Output of a DFT surrogate

[ML-r2SCAN] RaTiZnSe₃O₁₄ (P3m1, trigonal) (remark: without LO-TO splitting): maximum zone-center phonon frequency (no LO-TO splitting) = 994 1/cm
[ML-r2SCAN] Ca2RuO4 (Fddd) (remark: without LO-TO splitting): maximum zone-center phonon frequency (no LO-TO splitting) = 721 1/cm
[ML-r2SCAN] Mg₃MnN₄ (Pmn2₁, orthorhombic) (remark: without LO-TO splitting): maximum zone-center phonon frequency (no LO-TO splitting) = 816 1/cm
[ML-r²SCAN+U] cadmium ferrite (CdFe₂O₄) (Fd3̄m, cubic) (remark: without LO-TO splitting): maximum zone-center phonon frequency (no LO-TO splitting) = 656 1/cm
[ML-r²SCAN+rVV10] Ba₂SrCaS₄ (P2/m, monoclinic) (remark: without LO-TO splitting): maximum zone-center phonon frequency (no LO-TO splitting) = 260 1/cm
[ML-r2SCAN] zinc tin phosphide (ZnSnP₂) (I4̄2d, tetragonal) (remark: without LO-TO splitting): maximum zone-center phonon frequency (no LO-TO splitting) = 359 1/cm
[ML-r2SCAN] silver antimony sulfide (AgSbS₂) (R3̄, rhombohedral) (remark: without LO-TO splitting): maximum zone-center phonon frequency (no LO-TO splitting) = 330 1/cm
[ML-r²SCAN+rVV10] CaAgSb (P6₃/mmc, hexagonal) (remark: without LO-TO splitting): maximum zone-center phonon frequency (no LO-TO splitting) = 202 1/cm
[ML-r2SCAN] TaFeNi (Pnma) (remark: without LO-TO splitting): maximum zone-center phonon frequency (no LO-TO splitting) = 314 1/cm
[ML-r2SCAN] BeAg2Se2 (P-3m1) (remark: without LO-TO splitting): maximum zone-center phonon frequency (no LO-TO splitting) = 473 1/cm
[ML-r2SCAN] NaZn₆In₂Co₂Sn₂ (P4mm, tetragonal) (remark: without LO-TO splitting): maximum zone-center phonon frequency (no LO-TO splitting) = 258 1/cm
[ML-r2SCAN] PtSiS₃ (P2₁/c, monoclinic) (remark: without LO-TO splitting): maximum zone-center phonon frequency (no LO-TO splitting) = 598 1/cm
[ML-r²SCAN+rVV10] LaNd₃B₄ (R3̄m, rhombohedral) (remark: without LO-TO splitting): maximum zone-center phonon frequency (no LO-TO splitting) = 765 1/cm
[ML-r2SCAN] AgBiSCl2 (Cmcm) (remark: without LO-TO splitting): maximum zone-center phonon frequency (no LO-TO splitting) = 306 1/cm
[ML-PBEsol+U] copper(II) hexafluoroantimonate (CuSb₂F₁₂) (I4̄, tetragonal) (remark: without LO-TO splitting): maximum zone-center phonon frequency (no LO-TO splitting) = 677 1/cm
[ML-r2SCAN] MgH₄S₄F₄ (Fmm2, orthorhombic) (remark: without LO-TO splitting): maximum zone-center phonon frequency (no LO-TO splitting) = 2875 1/cm
[ML-r2SCAN] Cd4TeSe3 (P-43m) (remark: without LO-TO splitting): maximum zone-center phonon frequency (no LO-TO splitting) = 177 1/cm
[ML-r²SCAN+rVV10] SrZn₅Hg₂Sb₃I₇ (P2₁, monoclinic) (remark: without LO-TO splitting): maximum zone-center phonon frequency (no LO-TO splitting) = 248 1/cm
[ML-r2SCAN] ZrNiSc (F4̄3m, cubic) (remark: without LO-TO splitting): maximum zone-center phonon frequency (no LO-TO splitting) = 217 1/cm
[ML-r²SCAN+U] RbMnO₂ (P1̄, triclinic) (remark: without LO-TO splitting): maximum zone-center phonon frequency (no LO-TO splitting) = 657 1/cm
[ML-r²SCANh] Na3NbO4 (P2/c) (remark: without LO-TO splitting): maximum zone-center phonon frequency (no LO-TO splitting) = 767 1/cm
[ML-r²SCAN+rVV10] H3B3O6 (Pnma) (remark: without LO-TO splitting): maximum zone-center phonon frequency (no LO-TO splitting) = 3445 1/cm
[ML-r²SCAN+U] CsBaUO4 (Aem2) (remark: without LO-TO splitting): maximum zone-center phonon frequency (no LO-TO splitting) = 617 1/cm
[ML-r2SCAN] V₂W₃O₁₄ (Cm, monoclinic) (remark: without LO-TO splitting): maximum zone-center phonon frequency (no LO-TO splitting) = 1081 1/cm
[ML-r2SCAN] Zr5GeBi2 (I4/mcm) (remark: without LO-TO splitting): maximum zone-center phonon frequency (no LO-TO splitting) = 256 1/cm
[ML-r²SCAN+U] iron chlorine boracite (Fe₃B₇O₁₃Cl) (F4̄3c, cubic) (remark: without LO-TO splitting): maximum zone-center phonon frequency (no LO-TO splitting) = 1236 1/cm
[ML-r2SCAN] Er₄In₂N (P4, tetragonal) (remark: without LO-TO splitting): maximum zone-center phonon frequency (no LO-TO splitting) = 417 1/cm
[ML-r²SCAN0] Ba2Ge3O8 (P21/c) (remark: without LO-TO splitting): maximum zone-center phonon frequency (no LO-TO splitting) = 917 1/cm
[ML-r2SCAN] Sc₄AlN₅ (Cmc2₁, orthorhombic) (remark: without LO-TO splitting): maximum zone-center phonon frequency (no LO-TO splitting) = 752 1/cm
[ML-r2SCAN] Cs₂NaBiF₆ (Fm3̄m, cubic) (remark: without LO-TO splitting): maximum zone-center phonon frequency (no LO-TO splitting) = 434 1/cm
[ML-r²SCAN+rVV10] MgCdTe₂ (Pnma, orthorhombic) (remark: without LO-TO splitting): maximum zone-center phonon frequency (no LO-TO splitting) = 289 1/cm
[ML-r2SCAN] PbHfF₆ (Cmme, orthorhombic) (remark: without LO-TO splitting): maximum zone-center phonon frequency (no LO-TO splitting) = 567 1/cm